Read every value below as a machine-learned estimate of what the stated method would give, not as a calculation or measurement. Some random noise has been added.

For reference, the ML-HSE06 neutral-pair binding energy for a defect pair in litharge-type SnO with a single Au interstitial next to Bi occupying one Sn site is 0.1 eV.
The ML-HSE06 pair binding energy for F occupying one N site and an extra Nb atom between lattice sites side by side in bulk hexagonal BN (remark: all defects neutral) is about 2.96 eV.
With the ML-HSE06 functional, the defect binding energy (pair and separate parts all uncharged, positive means bound) for the Mo_i defect and a single Sb atom replacing O on neighbouring sites in rutile SnO2 works out to about 0.7 eV.
ML-HSE06 puts the binding energy for one H atom in an interstitial position paired with Ta at an interstitial site at nearest-neighbour distance in SnO (P4/nmm) (remark: all defects neutral) at 1.2 eV.
Next is the La_Zn substitutional defect directly beside a vacancy on the In sublattice in crystalline InGaZnO4, with Ga and Zn ordered in rows (remark: all defects neutral), where ML-HSE06 puts the defect-pair binding energy at 2.9 eV.
